Crystal, Symmetry, Case, Theory, Surface energy [J m-2]
yttrium scandium sulfide Y6ScS8, "Fm-3m, No. 225", (100) face, ML-r2SCAN+rVV10, 0.8
silver zinc gallium telluride AgZn2GaTe4, "P222_1, No. 17", (110) face, ML-r2SCAN, 0.3
La-Zn-Sn compound La4Zn3Sn, "R-3m, No. 166", (11-20) face, ML-r2SCAN, 0.9
La-Ga-Cr compound La3Ga4Cr4, "Immm, No. 71", (001) face, ML-r2SCAN+rVV10, 1.4
cesium gallium aluminum telluride Cs2GaAlTe4, "Fmm2, No. 42", (010) face, ML-r2SCAN, 0.1
gadolinium rhenium oxide Gd2ReO5, "P4/n, No. 85", (111) face, ML-r2SCAN, 1.1
nickel manganese scandium oxide NiMnSc2O6, "I-4m2, No. 119", (114) face, ML-r2SCAN+U, 1.5
MoPrO4Cl, "P-1, No. 2", (010) face, ML-r2SCAN, 0.4